Estimates for ideal, clean interfaces

Formula & Theory & Work of separation (WoS) [J m-2] \\
\hline
Sr(0001) covered by Cu(110) & estimated r2SCAN+rVV10 & 2.22 \\